Estimated by a model fitted to DFT

Task: estimate the surrogate r²SCAN+rVV10 result for P-4m2 InGaP2(100) [zincblende (110)] on Fddd RuGa2(111).
Answer: work of separation 1.4 J/m²

Q: What does surrogate r²SCAN+rVV10 give for P4/mmm TiAl(110) on Pm-3m CoGa(111)?
A: The work of separation is 4.2 J/m².

Task: estimate the surrogate r²SCAN+rVV10 result for Im-3m Fe(111) on R-3m TlErS2(0001) (remark: this method failed a lab check: work of separation).
Answer: work of separation 1 J/m²

Q: What does surrogate r²SCAN+rVV10 give for Au(001) in contact with Sn-terminated Zr2SnC(0001) (211 MAX type) (remark: this method has passed no lab check, and failed one on pairs that react)?
A: The work of separation is 2.4 J/m².

Q: What does surrogate r²SCAN+rVV10 give for a film of LaZn(110) on YPt2(110)?
A: The work of separation is 3 J/m².

Task: estimate the surrogate r²SCAN+rVV10 result for a film of AuSn(10-10) on SrSn2As2(0001).
Answer: work of separation 0.6 J/m²

Task: estimate the surrogate r²SCAN+rVV10 result for Pnma Nb2C(100) on P63/mmc Mg(10-10).
Answer: work of separation 2.8 J/m²

Q: What does surrogate r²SCAN+rVV10 give for TiAl(101) in contact with TiSi2(111) (C49 structure) (remark: this method has passed no lab check, and failed one on pairs that react)?
A: The work of separation is 3.2 J/m².

Task: estimate the surrogate r²SCAN+rVV10 result for Pmmn TaNi3(001) on R-3c NaNO3(0001) (remark: this method failed a lab check: work of separation).
Answer: work of separation 1.6 J/m²

Task: estimate the surrogate r²SCAN+rVV10 result for Cmcm ScGe2(021) on Fd-3m LaRu2(110).
Answer: work of separation 3.4 J/m²

Q: What does surrogate r²SCAN+rVV10 give for a film of ScSi(010) on Mo3Ge(100)?
A: The work of separation is 2.9 J/m².

Q: What does surrogate r²SCAN+rVV10 give for a film of Gd2BiO2(103) on NbIr(101)?
A: The work of separation is 2.3 J/m².

Q: What does surrogate r²SCAN+rVV10 give for a film of Ti2GaN(10-11) on MgCN2(11-20) (remark: this method failed a lab check: work of separation)?
A: The work of separation is 1.1 J/m².

Q: What does surrogate r²SCAN+rVV10 give for a film of Li(100) on FePd(101)?
A: The work of separation is 2.3 J/m².

Task: estimate the surrogate r²SCAN+rVV10 result for a film of YOF(0001) on BiOBr(001).
Answer: work of separation 0.2 J/m²

Q: What does surrogate r²SCAN+rVV10 give for a film of Hf2S(0001) on RbTbS2(10-14) (remark: this method failed a lab check: work of separation)?
A: The work of separation is 1.8 J/m².